Surrogate-model predictions

Calculations on the nitrogen interstitial paired with a native silicon interstitial in diamond cubic silicon with ML-HSE yield a complex binding energy (positive = bound) for neutral defects of 3.02 eV. With ML-predicted HSE, we obtain for Cd on Zn's site next to interstitial vanadium (V, which isn't a vacancy) in zinc-blende ZnS (F-43m) a complex binding energy (positive = bound) for Cd_Zn^0 + vanadium_i^+1 → (Cd_Zn-vanadium_i)^+1 of 0.25 eV. With ML-HSE, we obtain for indium at the hafnium position paired with selenium at the oxygen position in ferroelectric orthorhombic hafnium oxide a complex binding energy (positive = bound) for neutral defects of 1.55 eV. With ML-estimated HSE, we obtain for the copper interstitial paired with the lithium interstitial in diamond-cubic germanium a complex binding energy (positive = bound) for neutral defects of 0.08 eV. Calculations on carbon at the tungsten position paired with the chromium interstitial in tungstenite (tungsten disulfide) (P6_3/mmc) with estimated HSE (remark: shallow levels aren't counted) yield a (+1/0) defect level above the top of the valence band of 0.14 eV. With estimated HSE, we obtain for Ta on Zr's site next to interstitial H in HfZrO4 (Pc) (an ordered alloy) a complex binding energy (positive = bound) for Ta_Zr^0 + H_i^-1 → (Ta_Zr-H_i)^-1 of 0.24 eV. With estimated r²SCAN, we obtain for nitrogen interstitial migration in rhombohedral yttrium oxyfluoride (R-3m) (singly negative) a migration barrier of 1.49 eV. Calculations on iodine at the nitrogen position paired with a silicon vacancy defect in beta-silicon nitride with ML-HSE yield a complex binding energy (positive = bound) for I_N^0 + Vac_Si^-3 → (I_N-Vac_Si)^-3 of 5.44 eV. With estimated HSE, we obtain for nitrogen at the oxygen position paired with the chromium interstitial in alpha-quartz silica (P3_221) a complex binding energy (positive = bound) for N_O^0 + Cr_i^+1 → (N_O-Cr_i)^+1 of 2.67 eV. With estimated HSE, we obtain for tungsten at the germanium position paired with the cobalt interstitial in zinc-blende GeSi (an ordered alloy) (remark: shallow levels aren't counted) a (+3/+2) defect level above the top of the valence band of 0.01 eV. Calculations on copper at the germanium position paired with a germanium vacancy defect in rutile germanium dioxide with estimated HSE yield a complex binding energy (positive = bound) for Cu_Ge^+1 + Vac_Ge^0 → (Cu_Ge-Vac_Ge)^+1 of 1.68 eV. With ML-HSE, we obtain for barium at the silicon position paired with scandium at the silicon position in sinoite (disilicon dinitride oxide) a complex binding energy (positive = bound) for Ba_Si^-1 + Sc_Si^-1 → (Ba_Si-Sc_Si)^-2 of 0.02 eV. With ML-predicted r²SCAN, we obtain for nitrogen interstitial migration in zinc-blende cadmium telluride (F-43m) (triply negative) a migration barrier of 1.32 eV. Calculations on Hf on Sn's site next to interstitial Na in α-SnO (P4/nmm) with estimated HSE yield a complex binding energy (positive = bound) for Hf_Sn^0 + Na_i^+1 → (Hf_Sn-Na_i)^+1 of 0.05 eV. With ML-predicted HSE, we obtain for indium at the carbon position paired with sulfur at the carbon position in 4H-silicon carbide a complex binding energy (positive = bound) for In_C^+1 + S_C^+2 → (In_C-S_C)^+3 of -0.43 eV. Calculations on yttrium at the gallium position paired with the copper interstitial in wurtzite gallium nitride (P6_3mc) with ML-predicted HSE yield a complex binding energy (positive = bound) for neutral defects of 0.28 eV. Calculations on phosphorus at the oxygen position paired with yttrium at the aluminum position in rhombohedral perovskite lanthanum aluminate with ML-HSE yield a complex binding energy (positive = bound) for P_O^+7 + Y_Al^0 → (P_O-Y_Al)^+7 of 0.61 eV. With ML-predicted r²SCAN, we obtain for aluminum interstitial migration in zinc-blende gallium arsenide (F-43m) (singly negative) a migration barrier of 1.16 eV. With ML-estimated HSE, we obtain for Mg on Zn's site next to Ta on Zn's site in zinc-blende ZnSe (F-43m) (remark: shallow levels aren't counted) a (0/−1) defect level above the top of the valence band of 2.37 eV. With ML-predicted HSE, we obtain for interstitial Mn next to interstitial Ni in cubic Y2O3 (Ia-3) (remark: shallow levels aren't counted) a (0/−1) defect level below the bottom of the conduction band of 0.68 eV. With ML-estimated r²SCAN, we obtain for niobium interstitial migration in monoclinic zirconia (P2_1/c) (triply positive) a migration barrier of 2.44 eV. Calculations on zirconium at the indium position paired with the lithium interstitial in bixbyite indium oxide (Ia-3) with estimated HSE yield a complex binding energy (positive = bound) for Fermi level at the host's own trapped hole's level of -0.35 eV. Calculations on lithium at the zinc position paired with silicon at the oxygen position in wurtzite zinc oxide (P6_3mc) with ML-estimated HSE (remark: shallow levels aren't counted) yield a (+5/+4) defect level above the top of the valence band of 0.61 eV. Calculations on Mg on In's site next to Zr on Ga's site in CuAu-I ordered InGaAs2 (P-4m2) (an ordered alloy) with ML-estimated HSE yield a complex binding energy (positive = bound) for neutral defects of 0.9 eV. Calculations on iron at the titanium position paired with selenium at the oxygen position in rutile titanium dioxide (P4_2/mnm) with ML-estimated HSE (remark: shallow levels aren't counted) yield a (+6/+5) defect level above the top of the valence band of 0.3 eV. With ML-HSE, we obtain for cadmium at the gallium position paired with the lithium interstitial in beta-gallium oxide a complex binding energy (positive = bound) for neutral defects of 3.89 eV. Calculations on lutetium at the tin position paired with lutetium at the tin position in rutile tin dioxide with ML-predicted HSE yield a complex binding energy (positive = bound) for Lu_Sn^-1 + Lu_Sn^-1 → (Lu_Sn-Lu_Sn)^-2 of -0.36 eV. With surrogate r²SCAN, we obtain for strontium interstitial migration in corundum alumina (R-3c) (doubly positive) a migration barrier of 3.05 eV. Calculations on sodium at the hafnium position paired with titanium at the hafnium position in zircon-type hafnium silicate with surrogate HSE (remark: shallow levels aren't counted) yield a (+1/0) defect level above the top of the valence band of 0.43 eV. Calculations on tantalum interstitial migration in garnet YAG (Ia-3d) (net charge +5) with ML-HSE yield a migration barrier of 1.87 eV. Calculations on silicon at the aluminum position paired with the oxygen interstitial in w-aluminum nitride with ML-predicted HSE yield a complex binding energy (positive = bound) for neutral defects of 2.61 eV. With surrogate HSE, we obtain for a single vacancy paired with the sodium interstitial in cubic diamond (carbon) a complex binding energy (positive = bound) for neutral defects of 7.33 eV.